Approximate values from a learned model for materials that may not exist:

Nb1 Pt3 (space group R-3m, No. 166) by ML-r2SCAN → transverse sound speed 2.34 km/s
La1 Pt1 Si1 (space group I41md, No. 109) by ML-r2SCAN → transverse sound speed 2.07 km/s
CaTaZr2O8 (space group P1) by ML-r²SCAN+U → transverse sound speed 3.36 km/s
N2 Re1 Ti3 (space group Immm, No. 71) by ML-r2SCAN → transverse sound speed 4.18 km/s
CaYCu3Pd2 (space group Pmc21) by ML-r2SCAN → transverse sound speed 2.12 km/s
Rb8Hf2Al5CuS16 (space group P-3m1) by ML-r²SCAN+rVV10 → transverse sound speed 2.33 km/s
Ru2TeS3 (space group R3) by ML-r²SCAN+rVV10 → transverse sound speed 3.80 km/s
SrNi2Si2C (space group I4/mmm) by ML-r2SCAN → transverse sound speed 3.50 km/s
Ag1 Ge1 Sc1 Te4 (space group I-4, No. 82) by ML-r²SCAN+rVV10 → transverse sound speed 1.44 km/s
Al4NiCu (space group P4/mcc) by ML-r2SCAN → transverse sound speed 3.43 km/s
Ge1 La2 Pd3 (space group Pmm2, No. 25) by ML-r2SCAN → transverse sound speed 1.46 km/s
B7 Rh1 Sc3 (space group Cmcm, No. 63) by ML-r2SCAN → transverse sound speed 6.06 km/s
Tl2LiTmCl6 (space group Fm-3m) by ML-r²SCAN+rVV10 → transverse sound speed 1.73 km/s
As1 C1 Cu2 La1 Sr1 (space group P-4m2, No. 115) by ML-r2SCAN → transverse sound speed 2.66 km/s
Ca3 La2 Te6 (space group R-3m, No. 166) by ML-r²SCAN+rVV10 → transverse sound speed 1.97 km/s
Ga1 Sc1 Se4 Sr1 (space group P4122, No. 91) by ML-r2SCAN → transverse sound speed 2.33 km/s
Ta2Cr3Ga (space group R-3m) by ML-r2SCAN → transverse sound speed 3.04 km/s
F8 Ru1 Zr1 (space group C2/m, No. 12) by ML-r²SCAN+rVV10 → transverse sound speed 2.61 km/s
YRh2Ga (space group P63/mmc) by ML-r2SCAN → transverse sound speed 2.47 km/s
Bi1 Ge1 P3 Sc8 Se5 (space group P63/mmc, No. 194) by ML-r2SCAN → transverse sound speed 3.25 km/s
CoAlCr2O6 (space group R3) by ML-r²SCAN+U → transverse sound speed 5.12 km/s
Ag1 Cu6 Pd1 (space group P4/mmm, No. 123) by ML-r2SCAN → transverse sound speed 2.35 km/s
Co1 K2 O7 Ta1 V1 (space group Pna21, No. 33) by ML-r²SCAN+U+rVV10 → transverse sound speed 2.59 km/s
Mg2Zr3Ga3Rh3Au (space group P-62m) by ML-r2SCAN → transverse sound speed 2.33 km/s
Cr1 Rh1 Ta1 W1 (space group F-43m, No. 216) by ML-r2SCAN → transverse sound speed 2.59 km/s
Sr5As2OS (space group P4/mmm) by ML-r²SCAN+rVV10 → transverse sound speed 2.82 km/s
H18 N10 O4 (space group I422, No. 97) by ML-r²SCAN+rVV10 → transverse sound speed 2.32 km/s
Cd1 Ir3 Sb4 Sr2 (space group P4/mmm, No. 123) by ML-r2SCAN → transverse sound speed 1.71 km/s
Hg2 Mg1 P1 Sb1 (space group P63cm, No. 185) by ML-r²SCAN+rVV10 → transverse sound speed 1.49 km/s
CdSc4Se5 (space group Pm) by ML-r2SCAN → transverse sound speed 2.57 km/s
NiPd14Au (space group Amm2) by ML-r2SCAN → transverse sound speed 2.08 km/s
B9P2H32C9N6O4 (space group P21) by ML-r²SCAN+rVV10 → transverse sound speed 2.37 km/s